At the ML-r²SCAN+rVV10 level, Cd<sub>3</sub>CuP<sub>10</sub>Pt (R3m, rhombohedral) (remark: without LO-TO splitting) shows a top zone-centre optical mode of 488 cm⁻¹.
According to ML-r²SCAN, Cr<sub>4</sub>Li<sub>4</sub>NaCs<sub>3</sub>O<sub>16</sub> (P31c, trigonal) (remark: without LO-TO splitting) has a top zone-centre optical mode of 996 cm⁻¹.
According to ML-r²SCAN, BiAl2S4 (P4/nnc) (remark: without LO-TO splitting) has a top zone-centre optical mode of 516 cm⁻¹.
According to ML-HSEsol, AgMgBS3 (Cc) (remark: without LO-TO splitting) has a top zone-centre optical mode of 830 cm⁻¹.